Q: What does ML-r2SCAN meta-GGA give for NaZn(HSeO3)2Cl [No. 13]?
A: The vibrational free energy at 298 K is 63 meV/atom.